(La2O3)0.66(Al2O3)0.34 glass was studied in ML-r2SCAN+rVV10 (remark: a learned potential made the glass), where its ΔEf equals -3.57 eV atom⁻¹.

A (100)-oriented surface of AlBiAs (P2_13) was studied in ML-DFT-r2SCAN, where its meta-GGA (r2SCAN) adsorption energy for *H equals -0.11 eV.